Estimates only: a machine-learned model predicted what each named method would give, and no value below is a calculation or measurement. Some random noise has been added.

[ML-estimated DFT-r2SCAN] The segregation energy (best interface site versus semiconductor bulk, negative values favour pile-up) for Si occupying one Ge site at an interface site in the ScSi (CrB type)/Ge (110) stack (remark: an idealized interface) is about 0.1 eV.
If ML-estimated DFT-HSE06 is used for Ge on the Ga site next to Cl on the P site in 3C-gallium(III) phosphide, the resulting binding energy (positive if they attract) (between neutral defects) is about 0.6 eV.
In ML-estimated DFT-HSE06, the stepwise interstitial binding energy associated with a vacancy decorated with two Ge on adjacent substitutional sites in Si after capturing the Cl interstitial (remark: all defects neutral) is 3.93 eV.
As for a film of Ni (001) on TiO₂ (110) (rutile structure) with 0.77 ML of Ti at the interface (remark: not checked against measurements), the film-substrate work of separation (including relaxation, with the impurity remaining on the surface where it is more stable) with ML-estimated DFT-r2SCAN comes out at about 3.3 J/m2.
For the Sc₃Si₅/Ge (100) interface with the Ru_i defect (remark: an idealized interface), the segregation energy (best interface site versus semiconductor bulk, negative values favour pile-up) at the ML-estimated DFT-r2SCAN level of theory is -3.3 eV.
Question: For an extra Pd atom between lattice sites placed at the Nb₃Pt-on-Si (110) interface (remark: an idealized interface), what is the interface segregation energy (referenced to the dopant inside the semiconductor, negative if the best interface site attracts it) in ML-estimated DFT-r2SCAN? Answer: -1.9 eV.
